Estimates from a network trained on simulations for real and hypothetical materials:

ML-r²SCAN run on ScPt₄Si₂(001) surface (No. 136) finished: surface energy = 1.6 J/m²
ML-r²SCAN+U run on CaYNbAlO₆ (No. 7) finished: formation energy = -3.4 eV per atom
ML-r²SCAN+rVV10 run on 1L BiOCl/Sn(100) interface finished: unrelaxed work of separation = 0.3 J/m²
ML-r²SCAN run on In₂NiPu₃O₁₂ (No. 12) finished: hole mass = 4 m_e
ML-HSE run on Ba3Ti2IrO9 (R-3m), (10-11) surface, from the bulk band edges finished: ionization potential = 4.1 eV
ML-HSE06 + SOC run on Zn₀.₅₆₂₅Cd₀.₄₃₇₅Se–In₀.₃₇₅Ga₀.₆₂₅As₀.₈₁₂₅Sb₀.₁₈₇₅ heterointerface grown on GaAs(001) (remark: this method failed a lab check) finished: hole barrier from the first layer into the second = -1.2 eV
ML-r²SCAN+rVV10 run on K5BaInSi14As12P2 (C2/c), (10-2) surface finished: surface energy = 0.6 J/m²
ML-HSE06 with spin-orbit coupling run on MgGaS₂Cl (No. 164) finished: predicted band gap = 2.8 eV
ML-r²SCAN run on amorphous In58Sn23Al14Zn5 oxide (remark: a learned potential made the glass) finished: static dielectric constant = 15
ML-HSE run on BaGa₆P₄O₂₀ (No. 2) finished: formation energy = -2.3 eV per atom
ML-r²SCAN run on Nd₃CoAlS₇ (No. 173), Al_Co + Co_Al antisite pair, charge: 0 finished: energy to exchange two nearby atoms = 0.9 eV
ML-r²SCAN+rVV10 run on Au(110)/cubic GaN(110) interface (remark: this method failed a lab check) finished: work of separation = 1.5 J/m²